ML-r2SCAN meta-GGA gives Ti2SiGa (space group P4/mmm) an interband part of Im ε(ω) at a photon energy of 3 eV of 14.
ML-r²SCAN+rVV10 predicts that a Pb(001)/rock salt-type TiC(001) stack has an interlayer distance at the interface of 2.5 Å.
ML-r²SCAN with HSE06 band edges gives NbRh3 on AlGaAs2(001) (remark: this method failed a lab check) a hole injection barrier of 0.8 eV.
ML-r2SCAN meta-GGA gives TcOCl2 (space group P21) a band-gap shift per unit pressure of -27 meV/GPa.
ML-HSE06 hybrid DFT predicts that K2SbAs (space group P21/c) has a predicted spin-orbit-corrected direct band-gap energy of 1.2 eV.
ML-r2SCAN meta-GGA predicts that KNaSiO3 (space group Pna21) has a n of 1.54.
ML-r2SCAN meta-GGA gives Ti2VCN2 (space group Pm-3m) a Debye sound velocity vD of 6.8 km/s.
ML-r2SCAN meta-GGA predicts that Cr2PtGe (space group C2/m) has an electronic DOS g(EF) of 0.41 per eV per atom.